ML-r2SCAN meta-GGA gives SrScPt2Zn2 (P-3m1) a compression modulus of 84 GPa.
ML-r2SCAN meta-GGA predicts that the (120) surface of BiNbReS6 (P-1) has an IP of 5.41 eV.
ML-r2SCAN meta-GGA gives a (001) slab of intermetallic Nb<sub>5</sub>Pt<sub>2</sub> (I4/mmm, no. 139) a workfunction of 4.76 eV.
ML-r2SCAN with hybrid band edges predicts that amorphous Ga0.8La0.2O1.5 on 4H-SiC (remark: a learned potential made the glass; this method failed a lab check) has a conduction band offset (barrier for electrons) of -0.52 eV.